Rough figures, taken from calculations and perturbed at random.

In the approximate r²SCAN+rVV10 description of the trigonal Sb2Te(0001)/trigonal SnS2(0001) interface (remark: this method failed a lab check: work of separation), the interfacial work of separation is about 0.21 J m-2.
In this work, the interfacial work of separation for the tetragonal TaTe4(100)/hexagonal AcBr3(11-20) interface (remark: this method failed a lab check: work of separation) at the approximate r²SCAN+rVV10 level is 0.24 J m-2.
With approximate r²SCAN+rVV10, the interfacial work of separation for the rhombohedral GeTe(11-20)/tetragonal AgInSe2(110) interface is 0.59 J m-2.
Modelling Fd-3m LaRh2(110) on P63mc AlN(11-20) (remark: this method failed a lab check: work of separation) with approximate r²SCAN+rVV10, one finds that the interfacial work of separation is about 2.85 J m-2.
The approximate r²SCAN+rVV10 value of the interfacial work of separation for Fe(110) on MoN-ended MoN(11−20) (δ-MoN structure) is about 3.78 J m-2.
Estimated interfacial work of separation for the tetragonal TiSb2(110)/monoclinic MgV2O6(001) interface (remark: this method failed a lab check: work of separation) (approximate r²SCAN+rVV10): about 1.00 J m-2.
Approximate r²SCAN+rVV10 puts the interfacial work of separation for the hexagonal MoTe2(0001)/rhombohedral In6WO12(0001) interface at about 0.11 J m-2.
The approximate r²SCAN+rVV10 data give the interfacial work of separation for the β-Ta2N(11-2-1)/rhombohedral Bi2Se3(0001) interface (remark: this method failed a lab check: work of separation) as about 2.26 J m-2.
System: the cubic CdTe(110)/tetragonal Sr3Ti2O7(001) interface; functional: approximate r²SCAN+rVV10; interfacial work of separation: about 0.30 J m-2.
Turning to the monoclinic Nb2Se(100)/zircon-type TaBO4(110) interface (remark: this method failed a lab check: work of separation), the approximate r²SCAN+rVV10 interfacial work of separation amounts to 1.5 J m-2.
We consider the orthorhombic Ba3P4(010)/trigonal MgCl2(0001) interface, for which the approximate r²SCAN+rVV10 interfacial work of separation is 0.02 J m-2.
We report the approximate r²SCAN+rVV10 interfacial work of separation for TiN(001)/RhSi(001) (FeSi type) as 1.67 J m-2.
For the interfacial work of separation for the cubic TiN(100)/tetragonal MoSi2(001) interface, the approximate r²SCAN+rVV10 value is about 2.05 J m-2.
If you need the interfacial work of separation for the face-centered cubic Au(111)/orthorhombic TlAgTe(001) interface (remark: this method failed a lab check: work of separation), approximate r²SCAN+rVV10 gives about 1.01 J m-2.
Checked the approximate r²SCAN+rVV10 interfacial work of separation for the hexagonal LaZn5(10-10)/orthorhombic Sr2Nb2O7(010) interface (remark: this method failed a lab check: work of separation) and got 1.7 J m-2.
Evaluating the interfacial work of separation for the cubic NiAl(110)/orthorhombic Cu3AsS4(010) interface (remark: this method failed a lab check: work of separation) with approximate r²SCAN+rVV10 gives about 1.30 J m-2.
The interfacial work of separation for the cubic ZrRu(100)/orthorhombic Rh2O3(100) interface (remark: this method failed a lab check: work of separation), according to approximate r²SCAN+rVV10, is 5.15 J m-2.
